Estimated by a model fitted to DFT

{"formula": "monoclinic HfO2", "case": "B substituting for Hf adjacent to interstitial H", "xc": "estimated HSE06", "energy released by the reaction B_Hf(-1) + H_i(-1) → B_Hf–H_i(-2) [eV]": 1.16}
{"formula": "orthorhombic Si2N2O", "case": "Mg on Si's site next to Mg on Si's site", "xc": "surrogate HSE06", "binding energy associated with Mg_Si(-2) + Mg_Si(-1) → Mg_Si–Mg_Si(-3) [eV]": -0.67}
{"formula": "crystalline InGaZnO4, with Ga and Zn ordered in rows", "case": "Zr_In substitutional defect paired with Li at a site normally held by Zn at nearest-neighbour distance", "xc": "ML-estimated HSE06", "neutral complex dissociation energy [eV]": 2.82}
{"formula": "2H-WS2", "case": "interstitial Na beside an extra, interstitial Cr atom", "xc": "surrogate HSE06", "binding energy (positive if they attract) (Fermi level at mid-gap) [eV]": -0.31}